## La$_2$Pd$_3$P (Fmmm)
ML-DFT-r2SCAN results
interband part of Im ε(ω) at a photon energy of 3 eV: 12

## Au$_3$Mg$_2$Sn (Immm)
ML-DFT-r2SCAN results
interband part of Im ε(ω) at a photon energy of 3 eV: 6.2

## La$_6$Ru$_2$IrAu (R3)
ML-DFT-r2SCAN results
interband part of Im ε(ω) at a photon energy of 3 eV: 15

## Sr$_3$Ni$_2$Cu$_2$Sb$_4$ (P$\bar{3}$m1)
ML-DFT-r2SCAN results
interband part of Im ε(ω) at a photon energy of 3 eV: 8

## Hf$_2$NiP (P2$_1$/m)
ML-DFT-r2SCAN results
interband part of Im ε(ω) at a photon energy of 3 eV: 12

## Ba$_2$NbAl$_3$ (Cmmm)
ML-DFT-r2SCAN results
interband part of Im ε(ω) at a photon energy of 3 eV: 12

## Y2Co2Al (C2/c)
ML-DFT-r2SCAN results
interband part of Im ε(ω) at a photon energy of 3 eV: 12

## Ni2PtCu2Al5 (R-3m)
ML-DFT-r2SCAN results
interband part of Im ε(ω) at a photon energy of 3 eV: 14

## Pd$_2$CuZn$_3$ (P4/mmm)
ML-DFT-r2SCAN results
interband part of Im ε(ω) at a photon energy of 3 eV: 7.1

## La$_2$MnAl$_3$GeB$_4$ (Fmmm)
ML-DFT-r2SCAN results
interband part of Im ε(ω) at a photon energy of 3 eV: 16

## CaPtAl$_9$ (P6$_3$/mmc)
ML-DFT-r2SCAN results
interband part of Im ε(ω) at a photon energy of 3 eV: 18

## CuCrTiS4 (P2/m)
ML-DFT-r2SCAN results
interband part of Im ε(ω) at a photon energy of 3 eV: 7.6

## YGa$_2$In$_7$ (I4/mmm)
ML-DFT-r2SCAN results
interband part of Im ε(ω) at a photon energy of 3 eV: 11

## La$_2$FeBi$_2$ (I4/mmm)
ML-DFT-r2SCAN results
interband part of Im ε(ω) at a photon energy of 3 eV: 13

## C$_8$H$_4$CuAs$_4$NiS$_4$ (P4$_2$/mmc)
ML-r2SCAN+rVV10 results
interband part of Im ε(ω) at a photon energy of 3 eV: 3.4

## CeNi$_9$Si$_4$ (I4/mcm)
ML-DFT-r2SCAN results
interband part of Im ε(ω) at a photon energy of 3 eV: 10

## Sr$_4$Cd$_{15}$Ag$_5$As$_2$Au$_6$ (Pm)
ML-DFT-r2SCAN results
interband part of Im ε(ω) at a photon energy of 3 eV: 9

## Co$_2$ZnSn$_4$ (R$\bar{3}$m)
ML-DFT-r2SCAN results
interband part of Im ε(ω) at a photon energy of 3 eV: 19

## SrNi$_2$NbAl$_2$ (Cmcm)
ML-DFT-r2SCAN results
interband part of Im ε(ω) at a photon energy of 3 eV: 13

## Ni$_4$Ge$_4$Te$_4$AsPt (P2/m)
ML-r2SCAN+rVV10 results
interband part of Im ε(ω) at a photon energy of 3 eV: 16

## InGaAgSn$_4$Ir$_4$ (F$\bar{4}$3m)
ML-DFT-r2SCAN results
interband part of Im ε(ω) at a photon energy of 3 eV: 11

## LaPd4Zn6 (Pmmm)
ML-DFT-r2SCAN results
interband part of Im ε(ω) at a photon energy of 3 eV: 8

## TiPd$_3$Pt$_4$ (I4/mmm)
ML-DFT-r2SCAN results
interband part of Im ε(ω) at a photon energy of 3 eV: 16

## InSn$_2$Te (R3m)
ML-r2SCAN+rVV10 results
interband part of Im ε(ω) at a photon energy of 3 eV: 15

## Ba2GaAsSb (C2/m)
ML-r2SCAN+rVV10 results
interband part of Im ε(ω) at a photon energy of 3 eV: 10

## NbW$_2$MoTe$_8$ (C2/m)
ML-r2SCAN+rVV10 results
interband part of Im ε(ω) at a photon energy of 3 eV: 13

## Sr$_2$Ag$_2$Al$_3$ (C2/m)
ML-DFT-r2SCAN results
interband part of Im ε(ω) at a photon energy of 3 eV: 10

## YZr$_4$In (Cmmm)
ML-DFT-r2SCAN results
interband part of Im ε(ω) at a photon energy of 3 eV: 14

## Rh$_{14}$GaZr (Cmmm)
ML-DFT-r2SCAN results
interband part of Im ε(ω) at a photon energy of 3 eV: 16

## tetragonal DyIr2Si2 (No. 139)
ML-DFT-r2SCAN results
interband part of Im ε(ω) at a photon energy of 3 eV: 10

## Nb$_5$In$_4$Co$_9$Rh$_6$ (P6mm)
ML-DFT-r2SCAN results
interband part of Im ε(ω) at a photon energy of 3 eV: 24

## Y$_4$SnAsSeS (Cmmm)
ML-DFT-r2SCAN results
interband part of Im ε(ω) at a photon energy of 3 eV: 8